Formula, Method, Remark, Separation work [J m-2]
"tetragonal TeO2(110) with a cubic KI(110) overlayer, fit 2", ML-r2SCAN+rVV10, this method failed a lab check, 0.35
Cmc21 Ca3Ti2O7(100) on P63mc ZnSe(11-20), ML-r2SCAN+rVV10, this method failed a lab check, 0.89
cubic Bi12SiO20(110) with a rhombohedral RbDyS2(11-20) overlayer, ML-r2SCAN+rVV10, this method failed a lab check, 0.91
Fd-3m LaPt2(110) on Pm-3m BaSnO3(110), ML-r2SCAN+rVV10, this method failed a lab check, 2.57
cubic KMnF3(100) with a cubic Mo(111) overlayer, ML-r2SCAN+rVV10, this method failed a lab check, 1.37
"monoclinic Ca3WO6(001) with a hexagonal TaGe2(0001) overlayer, fit 3", ML-r2SCAN+rVV10, this method failed a lab check, 1.60
"R-3m TlBiS2(0001) on F-43m BP(111)A, fit 3", ML-r2SCAN+rVV10, this method failed a lab check, 0.50
"tetragonal TaP(001) with a tetragonal InBi(001) overlayer, fit 2", ML-r2SCAN+rVV10, this method failed a lab check, 2.56
Fd-3m ZrMo2(111) on P-31m PbSb2O6(10-11), ML-r2SCAN+rVV10, this method failed a lab check, 4.62
"cubic Ge(100) with a cubic CeO2(110) overlayer, fit 3", ML-r2SCAN+rVV10, this method failed a lab check, 1.53
"Fm-3m Pt(110) on R3m GeTe(11-20), fit 2", ML-r2SCAN+rVV10, this method failed a lab check, 3.07
C2/c Cu6Sn5(100) on Fm-3m CaF2(111), ML-r2SCAN+rVV10, this method failed a lab check, 0.36
orthorhombic TiSi(001) with a cubic In2O3(100) overlayer, ML-r2SCAN+rVV10, this method failed a lab check, 2.54
Fm-3m CaTe(100) on Pmc21 ScAlN2(010) [wurtzite (10-10)], ML-r2SCAN+rVV10, this method failed a lab check, 0.97
SiO2(001) (I-42d) with a cubic InSb(110) overlayer, ML-r2SCAN+rVV10, this method failed a lab check, 1.16
cubic PbS(100) with a cubic HfC(100) overlayer, ML-r2SCAN+rVV10, this method failed a lab check, 0.97
tetragonal CuGaS2(110) with an orthorhombic CaSO4(001) overlayer, ML-r2SCAN+rVV10, this method failed a lab check, 0.34
"tetragonal Ga2AsP(001) [zincblende (100)] with a HfO2(010) (Pbca) overlayer, fit 2", ML-r2SCAN+rVV10, this method failed a lab check, 1.28
rhombohedral Sr3P2O8(01-12) with an orthorhombic Ba5Sb4(100) overlayer, ML-r2SCAN+rVV10, this method failed a lab check, 0.80
C2/m Al2O3(100) on Cmc21 HfGeTe4(010), ML-r2SCAN+rVV10, this method failed a lab check, 0.23
cubic CaF2(111) with a tetragonal TaRu(110) overlayer, ML-r2SCAN+rVV10, this method failed a lab check, 0.88
"tetragonal CuGaS2(110) with a hexagonal Ta4AlC3(0001) overlayer, fit 2", ML-r2SCAN+rVV10, this method failed a lab check, 2.65
cubic CsAu(100) with a hexagonal ZnO(11-20) overlayer, ML-r2SCAN+rVV10, this method failed a lab check, 0.79
Pnma LaRhO3(001) on R-3 MgTiO3(10-14), ML-r2SCAN+rVV10, this method failed a lab check, 2.01